Surrogate-model predictions

Q: What does ML-predicted HSE06 give for Au on Si's site next to Cl on C's site in 4H-SiC (P63mc) (remark: shallow levels aren't counted)?
A: The ε(-/2-) − Ev is 3.01 eV.

Task: estimate the surrogate HSE06 result for Li in an interstitial position paired with Mn in an interstitial position (Li_i–Mn_i) in α-Al2O3 (No. 167) (remark: shallow levels aren't counted).
Answer: ε(4+/3+) − Ev 1.41 eV